Machine-learning estimates, not calculations

Calculations on the La2O2S(0001) [P-3m1]/InP(111)A [F-43m] interface with ML-predicted r2SCAN+rVV10 yield an ideal work of separation (W_sep) of 1.28 J/m2.
Calculations on Fm-3m Co2FeAl(111) on P-31m SrSb2O6(11-20) with ML-predicted r2SCAN+rVV10 (remark: this method failed a lab check: work of separation) yield an ideal work of separation (W_sep) of 2.58 J/m2.
Calculations on F-43m SiGe(110) on Pbam Bi2Al4O9(100) with ML-predicted r2SCAN+rVV10 yield an ideal work of separation (W_sep) of 1.45 J/m2.
Calculations on the HoTl(110) [Pm-3m]/Y2Si2O7(110) [C2/m] interface with ML-predicted r2SCAN+rVV10 (remark: this method failed a lab check: work of separation) yield an ideal work of separation (W_sep) of 1.33 J/m2.
Calculations on the ScPt3(110) [Pm-3m]/CuTe(001) [Pmmn] interface with ML-predicted r2SCAN+rVV10 yield an ideal work of separation (W_sep) of 1.83 J/m2.
With ML-predicted r2SCAN+rVV10, we obtain for the Nb3Ge(100) [Pm-3n]/Sr2TiO4(001) [I4/mmm] interface (remark: this method failed a lab check: work of separation) an ideal work of separation (W_sep) of 1.45 J/m2.
With ML-predicted r2SCAN+rVV10, we obtain for the TiRu(100) [Pm-3m]/PtGe(011) [Pnma] interface an ideal work of separation (W_sep) of 3.56 J/m2.
Calculations on the Pt2Si(101) [I4/mmm]/Ru5Si3(110) [Pbam] interface with ML-predicted r2SCAN+rVV10 yield an ideal work of separation (W_sep) of 3.41 J/m2.